crystal	space group	case	method	formation energy of a close antisite pair [eV]
LuMoO3	Cmcm	Lu–Mo antisite pair, charge: 0	ML-r²SCAN	2.08
Mn3Al	Cmcm	Al–Mn antisite pair, charge: 0	ML-r²SCAN	0.14
ZnYGaO4	P-1	Ga–Zn antisite pair, charge: 0	ML-r²SCAN	0.41
BaSr3Ga3GeAu10	Amm2	Au–Ga antisite pair, charge: 0	ML-r²SCAN	0.12